Crystal	Space group	System	Method	Remark	Result
ZnP3Pd3Au16	No. 88	-	ML-DFT-r2SCAN	-	heat of formation -0.06 eV atom⁻¹
Pm-3m ScPd3(100) on R-3m Bi2Te3(0001)	-	-	ML-r2SCAN+rVV10	this method failed a lab check	ideal work of separation 1.64 J/m2
Pm-3m HoHg(110) on P63mc AlN(11-20)	-	-	ML-r2SCAN+rVV10 with HSE06 band edges	this method failed a lab check; 4f levels left out	electron Schottky barrier 2.58 eV
(210)-oriented Al2Cd4GaLiO8 surface	No. 6	-	ML-DFT-r2SCAN	-	surface energy σ 0.84 J/m2
Sc5NSe5	No. 12	-	ML-DFT-r2SCAN	-	estimated band gap Eg 0.00 eV
SnHgNaRbTe4	No. 5	-	ML-DFT-r2SCAN	-	hole mass 0.81 m₀
Ti5RhTe2	I4/mcm	(100) surface	ML-DFT-r2SCAN	-	surface energy σ 0.98 J/m2
Y4RuSb	C2/c	neutral Ru vacancy, Ru-rich	ML-DFT-r2SCAN	-	defect formation enthalpy ΔHf 1.79 eV
amorphous Si36Ta35Al25La4 oxynitride with 5% N	-	-	ML-DFT-r2SCAN	a learned potential made the glass	estimated gap with tail states 3.39 eV
Ti3SiC2 (0001) (P6_3/mmc)/SrBi2O4 (100) (C2/m) contact	-	-	ML-r2SCAN+rVV10 with HSE06 band edges	this method failed a lab check	electron Schottky barrier 0.38 eV
Si1−xGex (x = 0.03125)/Si heterojunction (substrate: Si0.5Ge0.5(110))	-	-	ML-HSE06 with spin–orbit coupling	this method failed a lab check	ΔEv (Si0.96875Ge0.03125 relative to Si) 0.02 eV
Ta-Y-O glass (cation ratio Ta:Y = 85:15)	-	-	ML-r2SCAN+rVV10	a learned potential made the glass	density (d) 7.36 g/cm³
TaN-terminated Ta2N (−12−11) covered by Ir (111)	-	-	ML-r2SCAN+rVV10	this method failed a lab check	ideal work of separation 5.29 J/m2
Na6NiS4O16	No. 14	-	ML-r2SCAN+rVV10	-	shear modulus G 27.3 GPa
aluminum tantalum magnesium silicon oxide glass (Al0.32Ta0.27Mg0.24Si0.17O1.735)	-	-	ML-DFT-r2SCAN	a learned potential made the glass	ΔEf -3.00 eV atom⁻¹
ZrPt5Au2	Fmmm	(001) surface	ML-r2SCAN+rVV10	-	surface energy σ 1.47 J/m2